{"formula": "GeTi2O6", "sg": "I222", "xc": "ML-r2SCAN, without spin-orbit coupling, averaged at 300 K, over all directions", "average hole effective mass [m_e]": 4.7}
{"formula": "Na2In2Sb7As", "sg": "P2_1/m", "xc": "ML-r²SCAN", "m_h* [m_e]": 0.44}
{"formula": "Ni3F10", "sg": "P-1", "xc": "ML-r2SCAN+U", "m_h* [m_e]": 10.1}
{"formula": "La2Mn2O7", "sg": "Fd-3m", "xc": "ML-r2SCAN+U", "m_h* [m_e]": 2.23}
{"formula": "LiBi3O4Br2", "sg": "Amm2", "xc": "ML-r²SCAN", "m_h* [m_e]": 1.87}
{"formula": "CsInTe2", "sg": "I-4m2", "xc": "ML-r2SCAN+rVV10", "m_h* [m_e]": 0.80}
{"formula": "Na(C6H4N2)2(NO3)", "sg": "C2", "xc": "ML-r2SCAN+rVV10", "m_h* [m_e]": 6.7}
{"formula": "Ca6YSc(BO3)6", "sg": "R-3", "xc": "ML-r²SCAN", "m_h* [m_e]": 8.8}